A fitted model's guesses for known or invented materials.

ML-r²SCAN+rVV10 with HSE06 band edges gives monolayer HfS2 on RuAl(110) (remark: this method failed a lab check) an electron barrier of 0.46 eV.
ML-r²SCAN+rVV10 with HSE06 band edges gives monolayer h-BN on TaS2 (remark: this method failed a lab check) an electron barrier of 3.99 eV.
ML-r²SCAN+rVV10 with HSE06 band edges gives a zinc (0001) contact to zirconium trisulfide monolayer (remark: this method failed a lab check) an electron barrier of 0.09 eV.
ML-r²SCAN+rVV10 with HSE06 band edges predicts that a magnesium (10-10) contact to platinum disulfide monolayer (remark: this method failed a lab check) has an electron barrier of 1.13 eV.
ML-r²SCAN+rVV10 with HSE06 band edges predicts that a niobium nitride (100) contact to zirconium disulfide monolayer (remark: this method failed a lab check) has an electron barrier of 0.33 eV.
ML-r²SCAN+rVV10 with HSE06 band edges predicts that a tungsten disilicide (110) contact to germanium monosulfide monolayer (remark: this method failed a lab check) has an electron barrier of 0.89 eV.
ML-r²SCAN+rVV10 with HSE06 band edges gives an iridium (110) contact to hafnium disulfide monolayer (remark: this method failed a lab check) an electron barrier of 0.60 eV.
ML-r²SCAN+rVV10 with HSE06 band edges gives monolayer SnS on ZrSiSe (remark: this method failed a lab check) an electron barrier of 1.71 eV.
ML-r²SCAN+rVV10 with HSE06 band edges predicts that monolayer SnSe on Pt(100) (remark: this method failed a lab check) has an electron barrier of 0.67 eV.
ML-r²SCAN+rVV10 with HSE06 band edges predicts that a thallium (10-10) contact to lead iodide monolayer (remark: this method failed a lab check) has an electron barrier of -0.39 eV.
ML-r²SCAN+rVV10 with HSE06 band edges gives a titanium carbide (100) contact to hafnium diselenide monolayer (remark: this method failed a lab check) an electron barrier of 0.24 eV.
ML-r²SCAN+rVV10 with HSE06 band edges gives monolayer ZrS3 on PdBi2 (remark: this method failed a lab check) an electron barrier of 0.06 eV.